Os2KCs3O8 (P-3m1) / ML-DFT-r2SCAN / ΔEf -1.5 eV atom⁻¹
AlOAgF2 (I41/amd) / ML-DFT-HSE06 / ΔEf -2.5 eV atom⁻¹
Sn2AuSeS3 (R-3m) / ML-r2SCAN+rVV10 / ΔEf -0.3 eV atom⁻¹
Pt18MoTaSc4 (Aem2) / ML-DFT-r2SCAN / ΔEf -0.9 eV atom⁻¹
CdHgLi2F8 (P-1) / ML-DFT-r2SCAN / ΔEf -2.1 eV atom⁻¹
lead thiosilicate (P21/m) / ML-DFT-r2SCAN / ΔEf -0.7 eV atom⁻¹
Ru2PdGa2Ca6O15 (Pmma) / ML-DFT-r2SCAN / ΔEf -2.3 eV atom⁻¹
C9H5F2BrO (P2/c) / ML-r2SCAN+rVV10 / ΔEf -0.3 eV atom⁻¹